glassy Y0.58Zr0.18Nb0.14Ti0.1O1.78 | ML-r2SCAN (remark: a learned potential made the glass) | static dielectric constant 21.6